Surrogate-model predictions

According to estimated r²SCAN+rVV10, the hexagonal Tm (10-11)/hexagonal Mg (0001) interface has an ideal work of separation (W_sep) of 1.8 J/m2. At the estimated r²SCAN+rVV10 level, the tetragonal InBi (001)/trigonal MgI2 (0001) interface (remark: this method failed a lab check: work of separation) shows an ideal work of separation (W_sep) of 0.2 J/m2. At the estimated r²SCAN+rVV10 level, the cubic CoSi (110)/zircon-type HfSiO4 (100) interface (remark: this method failed a lab check: work of separation) shows an ideal work of separation (W_sep) of 1 J/m2. At the estimated r²SCAN+rVV10 level, the cubic YMg (110)/C15 HfMo2 (111) interface shows an ideal work of separation (W_sep) of 3.5 J/m2. At the estimated r²SCAN+rVV10 level, the hexagonal Ta4AlC3 (0001)/hexagonal BN (0001) interface (remark: this method failed a lab check: work of separation) shows an ideal work of separation (W_sep) of 0.5 J/m2. According to estimated r²SCAN+rVV10, Cmcm Hf3AlN(010) on Pnma SrZnO2(001) (remark: this method failed a lab check: work of separation) has an ideal work of separation (W_sep) of 3.3 J/m2. According to estimated r²SCAN+rVV10, the tetragonal HfSiS (001)/orthorhombic Si2N2O (110) interface (remark: this method failed a lab check: work of separation) has an ideal work of separation (W_sep) of 1.5 J/m2. According to estimated r²SCAN+rVV10, the B2 TbMg (100)/hexagonal Re (10-11) interface has an ideal work of separation (W_sep) of 3.7 J/m2. At the estimated r²SCAN+rVV10 level, the bcc Ta (110)/orthorhombic BaSiO3 (001) interface (remark: this method failed a lab check: work of separation) shows an ideal work of separation (W_sep) of 1.2 J/m2. At the estimated r²SCAN+rVV10 level, the cubic FeCo (110)/tetragonal Mo2B (211) interface shows an ideal work of separation (W_sep) of 5.1 J/m2. According to estimated r²SCAN+rVV10, Pnma NiSi(001) on I4/mmm Pt2Si(112) has an ideal work of separation (W_sep) of 2.9 J/m2. At the estimated r²SCAN+rVV10 level, the tetragonal MnAl (201)/orthorhombic Na2PtO2 (010) interface (remark: this method failed a lab check: work of separation) shows an ideal work of separation (W_sep) of 1.3 J/m2. At the estimated r²SCAN+rVV10 level, Im-3m Ta(111) on Fm-3m YH2(111) shows an ideal work of separation (W_sep) of 2.2 J/m2. At the estimated r²SCAN+rVV10 level, the fcc Ag (110)/monoclinic BiSe2 (10-1) interface (remark: this method failed a lab check: work of separation) shows an ideal work of separation (W_sep) of 1.2 J/m2. At the estimated r²SCAN+rVV10 level, the hcp Os (10-11)/cubic Rb2Se (110) interface (remark: this method failed a lab check: work of separation) shows an ideal work of separation (W_sep) of 1.2 J/m2. According to estimated r²SCAN+rVV10, the monoclinic Nb2Se3 (10-1)/hexagonal Nb3Se4 (10-10) interface has an ideal work of separation (W_sep) of 1.6 J/m2. According to estimated r²SCAN+rVV10, the monoclinic Co2Al9 (001)/fcc Rh (110) interface has an ideal work of separation (W_sep) of 5.6 J/m2. According to estimated r²SCAN+rVV10, the CsCl-type NdZn (100)/bcc V (100) interface has an ideal work of separation (W_sep) of 3.2 J/m2. At the estimated r²SCAN+rVV10 level, AgMg (110)/TiO2-terminated SrTiO3 (001) (cubic perovskite type) (remark: this method failed a lab check: a work of adhesion's change between two substrates) shows a separation work of 1.3 J/m2. According to estimated r²SCAN+rVV10, the orthorhombic FeSe2 (101)/cubic RbGeI3 (110) interface has an ideal work of separation (W_sep) of 0.3 J/m2. At the estimated r²SCAN+rVV10 level, Pm-3m Cu3Au(100) on I41/a SrMoO4(001) (remark: this method failed a lab check: work of separation) shows an ideal work of separation (W_sep) of 0.9 J/m2. At the estimated r²SCAN+rVV10 level, P21/m ZrTe3(10-1) on P-3m1 CaI2(0001) (remark: this method failed a lab check: work of separation) shows an ideal work of separation (W_sep) of 0.2 J/m2. At the estimated r²SCAN+rVV10 level, the hexagonal Nb4AlC3 (0001)/orthorhombic RuB2 (100) interface shows an ideal work of separation (W_sep) of 4.7 J/m2. According to estimated r²SCAN+rVV10, Ag (111)/InTaO4 (−111) (wolframite type) (remark: this method failed a lab check: a work of adhesion's change between two substrates) has a separation work of 0.8 J/m2.